Surrogate-model predictions

estimated HSE06 run on wurtzite BeO, arsenic at an oxygen site paired with substitutional strontium on the beryllium sublattice finished: neutral complex dissociation energy = 0.84 eV
surrogate HSE06 run on monoclinic HfO2, 1NN complex of a single C atom replacing O with a single W atom replacing Hf (remark: shallow levels aren't counted) finished: transition level above valence band (+4/0) = 2.34 eV
estimated HSE06 run on zinc-blende BAs, As_B-V_B pair finished: binding energy (Fermi level at the valence band's top) = 0.89 eV
ML-estimated HSE06 run on wurtzite ZnO, Ag on Zn's site next to La on Zn's site finished: neutral-state association energy = 1.94 eV